# Estimates from a network trained on simulations for materials that may not exist (not simulated directly)

ML-r²SCAN predicts that Mg1 Ni3 Y2 (P6/mmm, No. 191) has a room-temperature resistivity of 23.2 μΩ cm.